The following values are all machine-learning estimates of the named functional's results, rather than calculations or measurements. Some random noise has been added.

Density functional theory with ML-HSE06 puts the sequential binding energy (energy with which the preformed neutral cluster holds one further neutral interstitial) for a vacant site bordered by four Ge in substitutional positions in Si (Fd-3m) after capturing an interstitial Na atom at 2.0 eV.
Q: What is the ML-HSE06 interstitial-to-cluster binding energy for a complex of one vacancy and one As on adjoining lattice sites in germanium after capturing an interstitial Cr atom (remark: all defects neutral)? A: about 3.6 eV.
Q: What is the ML-HSE06 interstitial trapping energy for an extra vanadium atom between lattice sites held at a vacant site bordered by one Mg in substitutional positions in silicon (remark: all defects neutral)? A: 2.9 eV.
What does ML-HSE06 give for the stepwise interstitial binding energy of a vacant site bordered by two Ga in substitutional positions in silicon after capturing one Ta atom in an interstitial position (remark: all defects neutral)? about 2.8 eV.
For the pair binding strength (energy by which the neutral pair lies below its separate neutral constituents) for Bi on the Si sublattice paired with the Sc_i defect at nearest-neighbour distance in SiGe, ordered as zinc blende (the real alloy is random), the ML-HSE06 value is 0.4 eV.
In the ML-HSE06 description of a single Hf interstitial with interstitial Au as its nearest neighbour in silicon, the defect-pair binding energy (all species neutral, positive for attraction) is 0.99 eV.
The entry for germanium containing W at an interstitial site and Mn at an interstitial site as nearest neighbours records the ML-HSE06 neutral complex binding energy as about 1.96 eV.
For Ag on a host lattice site and one Mn atom in an interstitial position in adjacent positions in the Ge (Fd-3m) lattice, the binding energy (cost of moving the two defects far apart, all species neutral) expected from ML-HSE06 is 1.69 eV.
Property: defect binding energy (pair and separate parts all uncharged, positive means bound); system: the 1NN complex of one Nb atom in place of a host Ge atom with an extra F atom between lattice sites in SiGe; ML-HSE06 value: about 1.88 eV.
Note that the ML-HSE06 association energy (energy released on pairing, with all species neutral) for Ge containing Nb at a site normally held by Ge and an extra C atom between lattice sites as nearest neighbours is 2.9 eV.
Checked the ML-HSE06 neutral-state binding energy for Au occupying one Si site next to one Ag atom in an interstitial position in silicon and got about 0.79 eV.
The value we adopt for the ML-HSE06 defect binding energy (pair and separate parts all uncharged, positive means bound) of the first-neighbour pair formed by substitutional W and one Ge atom in place of a host Si atom in Si (Fd-3m) is 0.1 eV.
Within the ML-HSE06 approximation, the defect-pair binding energy for the Na interstitial and the Ca_Si substitutional defect side by side in silicon (remark: all defects neutral) takes the value about 2.19 eV.
As for a pair of adjacent defects in Si comprising Re occupying one Si site and Re substituting for Si, the binding energy (neutral pair relative to its separate neutral parts, positive if bound) with ML-HSE06 comes out at 1.5 eV.
